Estimates, from a fitted model

Columns: ML-estimated formation enthalpy [eV/atom]; ML-estimated average volume per atom [Å³]
U$_{2}$GeH$_{4}$O$_{10}$: -2.2, 12.77
Pa$_{5}$As$_{3}$: -0.9, 23.3
U$_{3}$Sn$_{2}$: -0.30, 26.4
rhombohedral Th$_{2}$Cr$_{17}$ (space group R$\bar{3}$m): 0.09, 14.08